ML estimates for real and hypothetical materials (not calculations)

- Sn2TaS2 in P63/mmc: ML-r²SCAN+rVV10 formation energy -0.69 eV/atom
- orthorhombic MgZrSn2Au4 in Pmmm, No. 47: ML-r²SCAN formation energy -0.37 eV/atom